Compound	Space group	System	Functional	Remark	Result
Li (100) (Im-3m)/NbC (100) (Fm-3m) junction	-	-	ML-r2SCAN+rVV10	this method failed a lab check	W_sep 1.69 J m-2
Al2 Cu2 Os1 Pd1 Ti2	#115	-	ML-r2SCAN	-	plasma frequency ωp 3.01 eV
Hf1 Mg1 O6 W1	#146	-	ML-r2SCAN+rVV10	without LO-TO splitting	highest-frequency Γ mode without LO–TO splitting 885 cm-1
As2 Cd1 Cu2 Hg2 P4 (010)	#53	-	ML-r2SCAN	-	VBM depth below vacuum 4.74 eV
O7 Sr3 V2	#139	-	ML-HSE06	-	estimated band gap Eg 2.01 eV
InAs/amorphous Si0.9Y0.1O1.95 interface	-	-	ML-r2SCAN with hybrid band edges	a learned potential made the glass; this method failed a lab check	CBO (Si0.9Y0.1O1.95 relative to InAs) 4.96 eV
SrGaAsSe	R3m	Sb on Se's site, in the growth that favours it most	ML-r2SCAN+rVV10 with HSE06 band edges	further charges may be stable	defect formation enthalpy with the Fermi energy at midgap 1.04 eV
Ir7 Lu4 Ni2 O22	#215	-	ML-r2SCAN	-	plasma frequency ωp 1.02 eV